Machine-learning estimates, not calculations

1. rutile tin dioxide (P4$_{2}$/mnm), calcium–strontium complex (Ca$_{Sn}$–Sr$_{Sn}$): ML-HSE06 (remark: shallow levels aren't counted) acceptor ionization energy (0/1-) 1.35 eV
2. α-Al2O3 (R-3c), Hf on Al's site next to Li on Al's site: estimated HSE06 (remark: shallow levels aren't counted) acceptor ionization energy (0/1-) 1.08 eV
3. low quartz (silica), hydrogen–nitrogen complex (H$_{i}$–N$_{i}$): ML-estimated HSE06 (remark: shallow levels aren't counted) (2+/1+) CTL above the VBM 0.59 eV
4. zinc-blende gallium phosphide (F$\bar{4}$3m), copper–fluorine complex (Cu$_{i}$–F$_{i}$): ML-HSE06 (remark: shallow levels aren't counted) (2+/0) CTL above the VBM 0.01 eV